Hf–Sn–P–O glass (20.5 at.% Hf, 7.2 at.% Sn, 4.9 at.% P and 67.5 at.% O)
functional: ML-r2SCAN+rVV10
remark: a learned potential made the glass
dens.: 7.54 g/cm³

Ba–Ta–Al–O glass (20.3 at.% Ba, 14.2 at.% Ta, 3.8 at.% Al and 61.6 at.% O)
functional: ML-r2SCAN+rVV10
remark: a learned potential made the glass
dens.: 6.14 g/cm³

W0.18Ge0.49Sb0.33 glass
functional: ML-r2SCAN+rVV10
remark: a learned potential made the glass
dens.: 7.39 g/cm³

Zr–Bi–Ti–O glass (28.4 at.% Zr, 2.7 at.% Bi, 2.7 at.% Ti and 66.2 at.% O)
functional: ML-r2SCAN+rVV10
remark: a learned potential made the glass
dens.: 5.71 g/cm³

glassy FeCoP (atomic ratio Fe:Co:P = 43:33:24)
functional: ML-r²SCAN
remark: a learned potential made the glass
dens.: 7.43 g/cm³

B–Ga–Si–O glass (19.3 at.% B, 11.9 at.% Ga, 7.3 at.% Si and 61.5 at.% O)
functional: ML-r2SCAN+rVV10
remark: a learned potential made the glass
dens.: 2.83 g/cm³

WTe glass (atomic ratio W:Te = 18:82)
functional: ML-r2SCAN+rVV10
remark: a learned potential made the glass
dens.: 6.32 g/cm³

amorphous Sn12Se78As10
functional: ML-r2SCAN+rVV10
remark: a learned potential made the glass
dens.: 4.51 g/cm³

Ge–Ba–Si–O glass (20.4 at.% Ge, 11.1 at.% Ba, 5.6 at.% Si and 63 at.% O)
functional: ML-r2SCAN+rVV10
remark: a learned potential made the glass
dens.: 4.41 g/cm³

P–Al–Ti–Sr–O glass (12.6 at.% P, 11.6 at.% Al, 7.2 at.% Ti, 2.7 at.% Sr and 65.9 at.% O)
functional: ML-r2SCAN+rVV10
remark: a learned potential made the glass
dens.: 3.01 g/cm³

GeAsSbTe glass (atomic ratio Ge:As:Sb:Te = 30:16:7:47)
functional: ML-r2SCAN+rVV10
remark: a learned potential made the glass
dens.: 5.42 g/cm³

SiTeSe glass (atomic ratio Si:Te:Se = 44:19:37)
functional: ML-r2SCAN+rVV10
remark: a learned potential made the glass
dens.: 3.54 g/cm³

Lu–B–O–N glass (29.8 at.% Lu, 17.5 at.% B, 16.3 at.% O and 36.4 at.% N)
functional: ML-r2SCAN+rVV10
remark: a learned potential made the glass
dens.: 7.77 g/cm³

Al–Si–O–N glass (21.2 at.% Al, 17.3 at.% Si, 51.7 at.% O and 9.8 at.% N)
functional: ML-r2SCAN+rVV10
remark: a learned potential made the glass
dens.: 2.84 g/cm³

amorphous Mo70Al17P13
functional: ML-r²SCAN
remark: a learned potential made the glass
dens.: 8.22 g/cm³

amorphous Te88Zr12 oxide
functional: ML-r2SCAN+rVV10
remark: a learned potential made the glass
dens.: 5.48 g/cm³